Estimates for ideal, clean interfaces

surrogate r2SCAN+rVV10 predicts that Pm-3m TmIn3(100) on I-42m V3S(100) has a W_sep of 2.87 J m⁻². surrogate r2SCAN+rVV10 predicts that hexagonal NiAs(101̄1) with a trigonal IrGe₄(0001) overlayer has a W_sep of 2.22 J m⁻². surrogate r2SCAN+rVV10 gives rhombohedral Ga₂O₃(0001) with a TaN(101̄0) [P6̄2m] overlayer (remark: this method failed a lab check: work of separation) a W_sep of 2.96 J m⁻². surrogate r2SCAN+rVV10 gives Pt₃Sn(111) bonded to Ti-terminated Ti₃AlC₂(0001) (remark: this method has passed no lab check, and failed one on pairs that react) a W_sep of 4.98 J m⁻². surrogate r2SCAN+rVV10 gives cubic BeSe(100) with an orthorhombic ZrSi(010) overlayer (remark: this method failed a lab check: work of separation) a W_sep of 1.52 J m⁻². surrogate r2SCAN+rVV10 gives L12-ordered CuAu₃(100) with a tetragonal NbPd₃(001) overlayer a W_sep of 4.42 J m⁻². surrogate r2SCAN+rVV10 predicts that anosovite-type Ta₃N₅(001) with a MAX-phase V₂GaC(0001) overlayer (remark: this method failed a lab check: work of separation) has a W_sep of 4.09 J m⁻². surrogate r2SCAN+rVV10 predicts that tetragonal Cu₂ZnSiTe₄(110) with a cubic CdS(110) overlayer has a W_sep of 0.71 J m⁻². surrogate r2SCAN+rVV10 gives Zn(0001) bonded to Ta₂B(101) (remark: this method has passed no lab check, and failed one on pairs that react) a W_sep of 3.23 J m⁻². surrogate r2SCAN+rVV10 gives cubic ZnSe(100) with an orthorhombic Zr₃AlN(001) overlayer (remark: this method failed a lab check: work of separation) a W_sep of 1.98 J m⁻². surrogate r2SCAN+rVV10 gives Cd(0001) bonded to HfGeO₄(001) (remark: this method failed a lab check: a work of adhesion's change between two substrates) a W_sep of 0.5 J m⁻². surrogate r2SCAN+rVV10 predicts that I4/mmm K2UO4(001) on P42/mnm MgF2(100) has a W_sep of 0.28 J m⁻².